At the ML-r²SCAN+rVV10 level, Ba<sub>2</sub>Nb<sub>5</sub>O<sub>9</sub>(001)/potassium antimonide (0001) (remark: this method failed a lab check) shows a work per unit area to separate the interface into two free surfaces of 0.8 J m⁻². According to ML-r²SCAN+rVV10, Cu<sub>6</sub>Sn<sub>5</sub>(001)/barium hexafluorostannate (11-20) (remark: this method failed a lab check) has a work per unit area to separate the interface into two free surfaces of 0.3 J m⁻². At the ML-HSE06 + SOC level, an AlAsSb (62.5% Sb)/InGaSb (6.25% In) heterostructure on a (001) InP substrate (remark: this method failed a lab check) shows a barrier height for holes going from the first layer to the second layer of -0.8 eV. At the ML-r²SCAN+rVV10 with HSE06 band edges level, a vacancy on the phosphorus sublattice in Nd<sub>3</sub>In<sub>2</sub>B<sub>2</sub>PS<sub>7</sub> (R3c) (under the most favorable growth conditions for the defect) (remark: further charges may be stable) shows an E<sub>form</sub> (E<sub>F</sub> at midgap) of 2.3 eV. At the ML-r²SCAN+U level, La4Ti2Mn2O13 (Cmc21) (at 300 K) shows a κ<sub>L</sub> (isotopically pure) of 2.2 W/m-K. According to ML-r²SCAN+U, BeAlCrO<sub>4</sub> (Pnma) has a ΔE<sub>f</sub> of -3.0 eV atom⁻¹. At the ML-r²SCAN+rVV10 level, amorphous hafnium lanthanum silicon oxide (La/(Hf+La+Si) = 0.3, Si/(Hf+La+Si) = 0.26) (remark: a learned potential made the glass) shows an E<sub>form</sub> of -3.6 eV atom⁻¹. According to ML-HSE06 on a learned potential's paths, calcium vacancy hopping in Ca<sub>2</sub>FeTaO<sub>6</sub> (P2<sub>1</sub>/c) (ion charge: 2, path: the easiest) has a migration energy barrier of 2.8 eV. According to ML-r²SCAN, the (10-1) surface of YCoO3 (P2/c) has an ionization potential (IP) of 5.1 eV. According to ML-r²SCAN, amorphous Ni75Zr25 (remark: a learned potential made the glass) has an E<sub>form</sub> of -0.3 eV atom⁻¹. According to ML-r²SCAN+rVV10, Na<sub>2</sub>LiGaI<sub>4</sub> (P2/m) has a predicted energy band gap of 3.0 eV. At the ML-r²SCAN level, the (013) face of SrYCuS<sub>3</sub> (Pnma) (from the bulk band edges) shows an ionization potential (IP) of 4.6 eV. According to ML-r²SCAN, Zr<sub>3</sub>Fe<sub>2</sub>Si<sub>4</sub>AsSe<sub>3</sub> (Cmcm) has an incompressibility of 81 GPa. At the ML-r²SCAN+rVV10 with HSE06 band edges level, a vacancy on the tellurium sublattice in CdTe (F-43m) (under the most favorable growth conditions for the defect) (remark: further charges may be stable) shows an E<sub>form</sub> (E<sub>F</sub> at midgap) of 1.7 eV. At the ML-r²SCAN level, the (010) face of Li<sub>2</sub>BaPt (Pmmn) shows a WF of 2.4 eV. According to ML-r²SCAN, the (20-23) face of BaZnGa (P6<sub>3</sub>/mmc) has a γ<sub>surf</sub> of 0.6 J m⁻².